Machine-learning estimates, not calculations

Formula, Functional, W_sep [J/m2]
P-31c Ti3O(10-10) on P-31m Ta2N(10-10), ML-r²SCAN+rVV10, 5.69